{"formula": "interface of KNbO3 with BiScO3 on SrHfO3(001)", "xc": "an ML model of a dielectric-dependent hybrid+SOC", "remark": "this method failed a lab check", "CBO (BiScO3 relative to KNbO3) [eV]": 1.08}
{"formula": "orthorhombic Ca2SnO4 (111)/trigonal MgI2 (01-11) interface", "xc": "ML-r2SCAN+rVV10", "remark": "this method failed a lab check", "W_sep [J m-2]": 0.76}